Estimates, from a fitted model

# ML-estimated work function [eV]; ML-estimated compression modulus [GPa]; ML-estimated Debye temperature [K]
SrNi$_6$ = 3.75 120 367
Nd0.1Ce0.9B6.2 = 2.57 170 675
VNi = 4.74 190 448
TlBi0.4Sb0.6Se2 = 4.90 39 167
CsCr$_2$P$_2$ = 1.42 38 275
Fe$_{1.01}$Te$_{0.3}$Se$_{0.7}$ = 4.88 34 201
Rb2Zn3Te4 = 4.32 23 162
Mg$_{0.08}$Ca$_{0.92}$Fe$_2$As$_2$ = 2.81 64 252
BiS2SbTe = 5.25 40 187
GdCrP3 = 4.18 110 409
NdNb7W7 = 3.46 210 293
MgSi$_4$ = 4.57 75 519
RhCoN$_2$ = 5.03 230 411
Er9Si9Co7C3 = 3.70 130 370
NbTeS = 5.18 48 206
VGe2 = 4.64 130 492